At the ML-r²SCAN+rVV10 shifted to the HSE06 gap level, Si2GeH6N4O3 (P1) shows a birefringence at 589 nm of 0.059. At the ML-r²SCAN+U shifted to the HSE06 gap level, ULiKBr6 (P-31c) shows a birefringence at 589 nm of 0.0179. At the ML-r²SCAN+U shifted to the HSE06 gap level, CsCo(CO3)2 (R-3) shows a birefringence at 589 nm of 0.30. According to ML-r²SCAN shifted to the HSE06 gap, Na3GaNb2O8 (P-1) has a birefringence at 589 nm of 0.061. According to ML-r²SCAN+U+rVV10 shifted to the HSE06 gap, MnSn2F12 (P-1) has a birefringence at 589 nm of 0.032. According to ML-r²SCAN shifted to the HSE06 gap, CuY4O7 (C2/m) has a birefringence at 589 nm of 0.50. At the ML-r²SCAN shifted to the HSE06 gap level, Ti4Lu2O11 (C2/c) shows a birefringence at 589 nm of 0.106. At the ML-r²SCAN+U+rVV10 shifted to the HSE06 gap level, Fe2FrRbBr8 (P-1) shows a birefringence at 589 nm of 0.035. At the ML-r²SCAN shifted to the HSE06 gap level, Ga6Sr6K2Te16H2O (Pm) shows a birefringence at 589 nm of 0.30. At the ML-r²SCAN shifted to the HSE06 gap level, AlLaH6 (R-3m) shows a birefringence at 589 nm of 0.034. According to ML-r²SCAN shifted to the HSE06 gap, Cu2Bi2O5 (Pnma) has a birefringence at 589 nm of 0.32. According to ML-r²SCAN shifted to the HSE06 gap, WNpRbO6 (Imma) has a birefringence at 589 nm of 0.104. At the ML-r²SCAN shifted to the HSE06 gap level, LiGaC2N4 (Pbcn) shows a birefringence at 589 nm of 0.67. According to ML-r²SCAN shifted to the HSE06 gap, BiVNa3O6 (P2) has a birefringence at 589 nm of 0.50. According to ML-r²SCAN+U shifted to the HSE06 gap, HfSn2F8 (I-42m) has a birefringence at 589 nm of 0.027. According to ML-r²SCAN+rVV10 shifted to the HSE06 gap, CuYSrSe3 (Cmcm) has a birefringence at 589 nm of 0.090. According to ML-r²SCAN shifted to the HSE06 gap, Ba3CaPb2I4F12 (P-1) has a birefringence at 589 nm of 0.31. At the ML-r²SCAN+U shifted to the HSE06 gap level, Mn2TiBa2Ge2O11 (P-1) shows a birefringence at 589 nm of 0.163. At the ML-r²SCAN+U shifted to the HSE06 gap level, Cu3Ge6O10 (P2_1/c) shows a birefringence at 589 nm of 0.30. At the ML-r²SCAN shifted to the HSE06 gap level, HgBa2F6 (Immm) shows a birefringence at 589 nm of 0.0027. At the ML-r²SCAN+rVV10 shifted to the HSE06 gap level, Ca2PbTe3 (I4/mmm) shows a birefringence at 589 nm of 1.02. At the ML-r²SCAN shifted to the HSE06 gap level, B4SnS8 (R3m) shows a birefringence at 589 nm of 0.154. According to ML-r²SCAN+U shifted to the HSE06 gap, MgSn2As2O8 (C2/c) has a birefringence at 589 nm of 0.086. At the ML-r²SCAN shifted to the HSE06 gap level, FrPTeO6 (Imma) shows a birefringence at 589 nm of 0.044.